ML-r2SCAN+rVV10 gives titanium disilicide (010) (Fddd) on tetragonal tellurium dioxide (101) (remark: this method failed a lab check) a separation work of 2.1 J/m^2.
ML-r2SCAN+rVV10 predicts that monoclinic tantalum diantimonide (201̄) on monoclinic tantalum ditelluride (201̄) (remark: this method failed a lab check) has a separation work of 0.4 J/m^2.
ML-r2SCAN+rVV10 predicts that P-1 HfZrO4(101) [baddeleyite (-101)] on I-42d ZnGeAs2(101) (remark: this method failed a lab check) has a separation work of 0.8 J/m^2.
ML-r2SCAN+rVV10 gives cubic LaMg₂ (111) on α-Po (100) (remark: this method failed a lab check) a separation work of 2.3 J/m^2.
ML-r2SCAN+rVV10 gives hexagonal zinc sulfide (0001)A [4H polytype] on CaFe2O4-type strontium yttrium oxide (100) (remark: this method failed a lab check) a separation work of 0.9 J/m^2.
ML-r2SCAN+rVV10 gives trigonal magnesium chloride (0001) on orthorhombic calcium scandate (100) (remark: this method failed a lab check) a separation work of 0.3 J/m^2.
ML-r2SCAN+rVV10 predicts that orthorhombic bismuth indate (100) on orthorhombic Sr₃As₄ (110) (remark: this method failed a lab check) has a separation work of 1.2 J/m^2.
ML-r2SCAN+rVV10 predicts that β-Mg₂Si (110) on monoclinic bismuth vanadate (010) (remark: this method failed a lab check) has a separation work of 1.4 J/m^2.
ML-r2SCAN+rVV10 gives cubic lithium iodide (100) on cubic tantalum carbide (100) (remark: this method failed a lab check) a separation work of 0.5 J/m^2.
ML-r2SCAN+rVV10 gives tetragonal barium tungstate (101) on trigonal lanthanum oxide (0001) (remark: this method failed a lab check) a separation work of 0.7 J/m^2.
ML-r2SCAN+rVV10 gives orthorhombic strontium pyroniobate (010) on hexagonal zirconium (0001) (remark: this method failed a lab check) a separation work of 2.3 J/m^2.
ML-r2SCAN+rVV10 predicts that 1T-PdTe₂ (0001) on trigonal magnesium chloride (0001) (remark: this method failed a lab check) has a separation work of 0.2 J/m^2.
ML-r2SCAN+rVV10 predicts that Pm-3m TbHg(110) on P-4m2 InGaP2(100) [zincblende (110)] (remark: this method failed a lab check) has a separation work of 1.9 J/m^2.
ML-r2SCAN+rVV10 gives trigonal praseodymium oxyselenide (011̄1) on tetragonal bismuth oxyselenide (103) (remark: this method failed a lab check) a separation work of 0.8 J/m^2.
ML-r2SCAN+rVV10 gives cubic Laves phase HfMo₂ (111) on β-TeO₃ (0001) (remark: this method failed a lab check) a separation work of 7.0 J/m^2.
ML-r2SCAN+rVV10 predicts that Fm-3m Na2Te(110) on I4mm BaSrTi2O6(110) [perovskite (100)] (remark: this method failed a lab check) has a separation work of 0.7 J/m^2.
ML-r2SCAN+rVV10 predicts that α-Ga (001) on cubic cobalt disilicide (111) (remark: this method failed a lab check) has a separation work of 1.9 J/m^2.
ML-r2SCAN+rVV10 predicts that hexagonal tungsten diselenide (0001) on cubic antiperovskite Ca₃PN (110) (remark: this method failed a lab check) has a separation work of 0.5 J/m^2.
ML-r2SCAN+rVV10 gives cubic SrTl (110) on trigonal GST (0001) (remark: this method failed a lab check) a separation work of 0.9 J/m^2.
ML-r2SCAN+rVV10 gives P63/mmc Zr(10-10) on Fm-3m LaSb(100) (remark: this method failed a lab check) a separation work of 2.1 J/m^2.
ML-r2SCAN+rVV10 predicts that cubic xenon (100) on tetragonal copper aluminum diselenide (110) (remark: this method failed a lab check) has a separation work of 0.1 J/m^2.
ML-r2SCAN+rVV10 gives cubic ScNiSb (110) on palmierite-type barium orthovanadate (011̄2) (remark: this method failed a lab check) a separation work of 1.1 J/m^2.
ML-r2SCAN+rVV10 predicts that β-Mo₂N (001) on tetragonal TiAlN₂ (001) [rock salt (100)] (remark: this method failed a lab check) has a separation work of 4.1 J/m^2.
ML-r2SCAN+rVV10 gives trigonal SrZn₂As₂ (0001) on orthorhombic dicobalt silicide (100) (remark: this method failed a lab check) a separation work of 3.0 J/m^2.